Sr6Rh2N (Fm-3m), (111) surface by ML-r2SCAN -> surface energy 0.48 J m-2